Machine-learning estimates, not calculations

Within ML-estimated r2SCAN+rVV10, Fd-3m LaNi2(100) on Pm-3m ScAl3(100) is found to have an interfacial work of separation of 3 J/m2. Within ML-estimated r2SCAN+rVV10, the tetragonal NbRu(101)/tetragonal IrO2(100) interface is found to have an interfacial work of separation of 4.9 J/m2. Within ML-estimated r2SCAN+rVV10, the cubic Ac(110)/cubic ScRh3(110) interface is found to have an interfacial work of separation of 3.8 J/m2. Within ML-estimated r2SCAN+rVV10, the orthorhombic TiSi(001)/cubic LuMg(100) interface is found to have an interfacial work of separation of 2.7 J/m2. Fd-3m SrPd2(100) on F-43m BeTe(100) was studied in ML-estimated r2SCAN+rVV10 (remark: this method failed a lab check: work of separation), where its interfacial work of separation equals 2.3 J/m2. Within ML-estimated r2SCAN+rVV10, Rh(001) on MgTiO3(0001) (ilmenite structure) (remark: this method failed a lab check: a work of adhesion's change between two substrates) is found to have an interfacial work of separation of 1.3 J/m2. Within ML-estimated r2SCAN+rVV10, the tetragonal V8N(100)/cubic LiI(100) interface (remark: this method failed a lab check: work of separation) is found to have an interfacial work of separation of 1 J/m2. the hexagonal LaCu2(10-10)/tetragonal Bi2O2Te(103) interface was studied in ML-estimated r2SCAN+rVV10 (remark: this method failed a lab check: work of separation), where its interfacial work of separation equals 1.9 J/m2. Within ML-estimated r2SCAN+rVV10, CuAu(101) on top of TaN-ended ε-Fe2N-type Ta2N(10−11) (remark: this method has passed no lab check, and failed one on pairs that react) is found to have an interfacial work of separation of 2.5 J/m2. Within ML-estimated r2SCAN+rVV10, Fm-3m Pd(111) on Pm-3m MgAg(110) is found to have an interfacial work of separation of 3.3 J/m2. the cubic YSb(100)/tetragonal KN3(001) interface was studied in ML-estimated r2SCAN+rVV10 (remark: this method failed a lab check: work of separation), where its interfacial work of separation equals 0.6 J/m2. Fm-3m ZrC(100) on Pm-3m MgAu(100) was studied in ML-estimated r2SCAN+rVV10, where its interfacial work of separation equals 2.8 J/m2. the tetragonal ZrAl3(001)/tetragonal PbClF(001) interface was studied in ML-estimated r2SCAN+rVV10 (remark: this method failed a lab check: work of separation), where its interfacial work of separation equals 0.8 J/m2. the cubic Ba3SnO(100)/rhombohedral YI3(0001) interface was studied in ML-estimated r2SCAN+rVV10 (remark: this method failed a lab check: work of separation), where its interfacial work of separation equals 0.6 J/m2. Within ML-estimated r2SCAN+rVV10, the tetragonal MoSi2(001)/orthorhombic NiSi(011) interface is found to have an interfacial work of separation of 3.1 J/m2. Within ML-estimated r2SCAN+rVV10, the tetragonal AlInP2(001) [zincblende (100)]/tetragonal Sr3Ti2O7(001) interface is found to have an interfacial work of separation of 1.1 J/m2. Within ML-estimated r2SCAN+rVV10, the rhombohedral MgAl2Se4(0001)/cubic RbCl(100) interface is found to have an interfacial work of separation of 0.2 J/m2. Within ML-estimated r2SCAN+rVV10, the orthorhombic SrRuO3(010)/monoclinic As2Te3(001) interface (remark: this method failed a lab check: work of separation) is found to have an interfacial work of separation of 0.9 J/m2. the cubic ZnTe(110)/cubic Cs2ZrCl6(100) interface was studied in ML-estimated r2SCAN+rVV10, where its interfacial work of separation equals 0.1 J/m2. Within ML-estimated r2SCAN+rVV10, the tetragonal NbP(001)/tetragonal BaS3(001) interface (remark: this method failed a lab check: work of separation) is found to have an interfacial work of separation of 2.8 J/m2. Within ML-estimated r2SCAN+rVV10, Cmcm ZrSi2(001) on Cmc21 Zn2PN3(100) (remark: this method failed a lab check: work of separation) is found to have an interfacial work of separation of 1.7 J/m2. Within ML-estimated r2SCAN+rVV10, Na(110) on top of aluminium diboride-type MgB2(10−11) (remark: this method has passed no lab check, and failed one on pairs that react) is found to have an interfacial work of separation of 1.1 J/m2. Fd-3m LaRh2(110) on Cmcm BaPd(010) was studied in ML-estimated r2SCAN+rVV10, where its interfacial work of separation equals 1.7 J/m2. Im-3m K(110) on P-3m1 MgAl2C2(0001) was studied in ML-estimated r2SCAN+rVV10 (remark: this method failed a lab check: work of separation), where its interfacial work of separation equals 0.3 J/m2.